1. La<sub>2</sub>Sn<sub>17</sub> (R-3m): ML-r2SCAN root-mean-square Fermi velocity 5.78 ×10⁵ m/s
2. RbYS<sub>2</sub> (R-3m): ML-r²SCAN+rVV10 vibrational free energy at 600 K -159 meV per atom
3. Cs4AgPu3O12 (Im-3m): ML-r²SCAN shifted to the HSE06 gap refractive index at a wavelength of 589 nm 2.87
4. Nb<sub>8</sub>Ru (I4/mmm): ML-r2SCAN minimum unscreened plasma energy over polarizations 5.64 eV
5. Ba<sub>4</sub>Mg<sub>3</sub>In (P4/mmm): ML-r2SCAN interband ε<sub>2</sub> at 0.75 eV 34.5
6. yttrium platinum antimonide (F-43m): ML-r2SCAN highest e<sub>31</sub>,f under substrate clamping 0.39 C/m²
7. Be<sub>2</sub>SiPdO<sub>6</sub> (C2/m): ML-r2SCAN widest gap in the phonon density of states 8 cm^-1
8. Tb<sub>2</sub>YCu<sub>3</sub>Hg<sub>3</sub>Se<sub>9</sub> (P-4): ML-r2SCAN Frohlich coupling strength for holes 1.38
9. BaSrLa<sub>2</sub>Cu<sub>2</sub>Bi<sub>2</sub>O<sub>10</sub> (I-4): ML-r2SCAN stiffness matrix element C<sub>44</sub> 45.6 GPa
10. Cd<sub>4</sub>Bi<sub>6</sub>O<sub>13</sub> (Amm2): ML-r2SCAN abs(d<sub>h</sub>) 3.82 pC/N
11. Zn<sub>3</sub>BrCl<sub>5</sub> (Cmmm): ML-r²SCAN+rVV10 electron mass parallel to the c-axis 0.39 m_0
12. cubic TiRu(110) on rhombohedral Bi<sub>2</sub>GeTe<sub>4</sub>(0001): ML-r²SCAN+rVV10 interface dipole potential step ΔV 0.20 eV